ML estimates for known or invented materials (not calculations).

We ran ML-r²SCAN+rVV10 on Ba2SrC2O7(010) surface [P2/c, No. 13] and found that its surface energy is 0.73 J/m2.
When RbLaMnWO6(001) surface [P21, No. 4] (from the bulk band edges) is calculated with ML-r²SCAN+U, the ionization potential (IP) is 2.53 eV.
When P_i in AgCu2AsS4 [I-42m, No. 121] (in the growth that favours it most) is calculated with ML-r²SCAN with HSE06 band edges (remark: further charges may be stable), the defect formation energy at mid-gap is 3.03 eV.
We ran ML-r²SCAN on Sr8N4S [F-43m, No. 216] and found that its electronic dielectric constant is 8.00.
We ran ML-r²SCAN+rVV10 on Si42N58 glass (density 2.384 g/cm³) (remark: a learned potential made the glass) and found that its E-modulus is 262 GPa.
We ran ML-r²SCAN on Cu4S(SeS3)3 [P-1, No. 2] and found that its effective mass (holes) is 1.99 m₀.
When GaN(0001) contacted by Rh3Se8 is calculated with ML-r²SCAN with HSE06 band edges (remark: this method failed a lab check), the n-type SBH is 0.27 eV.
When MgCl2(0001) on Mg2Sn(111) is calculated with ML-r²SCAN+rVV10 with HSE06 band edges, the VBM of MgCl2 relative to Mg2Sn is -6.17 eV.
When N vacancy in Ge3N4 [Fd-3m] (in the growth that favours it most) is calculated with ML-r²SCAN with HSE06 band edges (remark: further charges may be stable), the defect formation energy at mid-gap is 1.79 eV.
We ran ML-r²SCAN on Ho4BS3 [Cmmm, No. 65] and found that its elastic shear modulus is 67 GPa.
When S on P's site in Cd2Sn2SbP3 [C2] is calculated with ML-r²SCAN with HSE06 band edges (remark: further charges may be stable), the acceptor ionization energy (0/−) is 0.93 eV.
When Cs10Ca3Eu2Ni6F34 [P-3m1] is calculated with ML-r²SCAN, the CBM effective mass is 36 m₀.
When V_S (q = 0) in FeSnS3 (iron tin sulfide) [Pnma, No. 62] (S-rich) is calculated with ML-r²SCAN, the formation enthalpy is 1.37 eV.
When Ba3CdHg2Se6 (barium cadmium mercury selenide) [P-1, No. 2] is calculated with ML-r²SCAN (remark: without LO-TO splitting), the ω_max(Γ) is 219 cm-1.
When V_O (q = 0) in LaAgSi2O6 [C2/c, No. 15] (O-rich) is calculated with ML-HSE06, the formation enthalpy is 4.71 eV.
We ran ML-HSE06 on KTc3Sn2Br9F3 [P2/m, No. 10] and found that its estimated Eg is 2.13 eV.
We ran ML-r²SCAN+rVV10 with HSE06 band edges on Au2O3(110) on Cu2CdSiTe4(001) and found that its VBM of Au2O3 relative to Cu2CdSiTe4 is -0.86 eV.
We ran ML-HSE06 with spin–orbit coupling on a GaAs0.5625P0.4375/In0.4375Ga0.5625As heterostructure (substrate: GaAs(110)) (remark: this method failed a lab check) and found that its CBM of In0.4375Ga0.5625As relative to GaAs0.5625P0.4375 is -0.43 eV.
We ran ML-r²SCAN+rVV10 on amorphous La58Y42 oxide (remark: a learned potential made the glass) and found that its E-modulus is 86 GPa.
When amorphous Fe61B27Y12 oxide is calculated with ML-r²SCAN+rVV10 (remark: a learned potential made the glass), the E-modulus is 86 GPa.
When I4/mmm Sr3Ti2O7(001) on P-4m2 CdZnTe2(112) [zincblende (110)] is calculated with ML-r²SCAN+rVV10 with HSE06 band edges, the VBM of Sr3Ti2O7 relative to CdZnTe2 is -1.59 eV.
When N_O in Zn3(AsO4)2 (zinc arsenate) [P21/c, No. 14] is calculated with ML-HSE06 (remark: further charges may be stable), the acceptor ionization energy (0/−) is 2.39 eV.
When intermetallic LiMnAl2(110) surface [P4/mmm, No. 123] is calculated with an ML model of the study of adsorption in HSE06+D4 (starting from r²SCAN's structures), the H* adsorption energy ΔE_ads (hybrid DFT, HSE06+D4) is -0.49 eV.
When Fe53B29Co18 glass is calculated with ML-r²SCAN (remark: a learned potential made the glass), the ΔE_form is -0.02 eV per atom.